| Formula | Symmetry | Case | Functional | Surface energy [J/m²] |
|---|---|---|---|---|
| trigonal Cu2 O1 | P312 | (11-22)-oriented surface | ML-DFT (PBEsol) | 0.71 |